Machine-learning estimates for known or invented materials

Calculations on amorphous Ta69Fe16Hf15 oxynitride with 11% N with ML-r²SCAN with HSE06's shift (remark: a learned potential made the glass; this method failed a lab check) yield an estimated Tauc gap of 3.94 eV.
Calculations on RbAgBeBr4 (rubidium silver beryllium bromide) in P2_1/m with ML-r²SCAN+rVV10 yield a formation energy from the elements of -1.21 eV atom⁻¹.